A fitted model's guesses for materials that may not exist (not simulated directly).

Compound, Symmetry, Functional, Result
Ni5Cu2Fe5Zn2B2, "I4/mcm, #140", ML-r2SCAN, reflectance (650 nm) 60.1 %
RhZr3O, "Cmcm, #63", ML-r2SCAN, unscreened plasma energy of free electrons 3.37 eV